Estimated by a model fitted to DFT

Calculations on the complex formed by substitutional phosphorus on the silicon site and substitutional antimony on the silicon site in beta-silicon nitride with estimated HSE yield a binding energy (positive if they attract) (P_Si(-1) + Sb_Si(-1) → P_Si–Sb_Si(-2)) of 0.61 eV.
With ML-estimated HSE, we obtain for a vacancy of N next to interstitial Li in h-BN in P63/mmc (remark: shallow levels aren't counted) a transition level above valence band (+1/0) of 2.33 eV.
With ML-r²SCAN, we obtain for vacancy-mediated rhenium diffusion on the germanium sublattice in diamond-cubic germanium (singly positive) a migration barrier of 1.75 eV.
With estimated HSE, we obtain for the complex formed by substitutional arsenic on the nitrogen site and a manganese interstitial defect in wurtzite aluminum nitride (remark: shallow levels aren't counted) a transition level above valence band (+3/+2) of 1.03 eV.